Machine-learning estimates, not calculations

Pm-3m HfRu(111) on P63/mmc Co(0001); ML-estimated r²SCAN+rVV10; interfacial work of separation 3.95 J/m^2
β-Mo$_2$N (100)/cubic Ca (110) interface; ML-estimated r²SCAN+rVV10; interfacial work of separation 1.72 J/m^2